Output of a DFT surrogate for real and hypothetical materials:

Q: What does ML-r2SCAN meta-GGA give for the amorphous HfO2–crystalline VN interface (remark: a learned potential made the glass; this method failed a lab check)?
A: The WF_eff is 4.1 eV.

Q: What does ML-r2SCAN meta-GGA give for the amorphous HfO2–crystalline IrCr interface, with 2 interfacial O atoms per nm² (remark: a learned potential made the glass; this method failed a lab check)?
A: The WF_eff is 4.7 eV.

Task: estimate the ML-r2SCAN meta-GGA result for the amorphous Al2O3–AgPb interface (remark: a learned potential made the glass; this method failed a lab check).
Answer: WF_eff 4.0 eV

Task: estimate the ML-r2SCAN meta-GGA result for the amorphous HfO2–crystalline Hf3TiC4 interface (remark: a learned potential made the glass; this method failed a lab check).
Answer: WF_eff 4.7 eV

Task: estimate the ML-r2SCAN meta-GGA result for the amorphous ZrO2–BeSi3 interface (remark: a learned potential made the glass; this method failed a lab check).
Answer: WF_eff 3.7 eV

Task: estimate the ML-r2SCAN meta-GGA result for the amorphous HfSiO4–crystalline Hf3WC4 interface (remark: a learned potential made the glass; this method failed a lab check).
Answer: WF_eff 4.2 eV

Q: What does ML-r2SCAN meta-GGA give for crystalline Tl3NbC4 on amorphous Al2O3 (remark: a learned potential made the glass; this method failed a lab check)?
A: The WF_eff is 3.9 eV.

Q: What does ML-r2SCAN meta-GGA give for the amorphous SiO2–Ti3V interface (remark: a learned potential made the glass; this method failed a lab check)?
A: The WF_eff is 3.7 eV.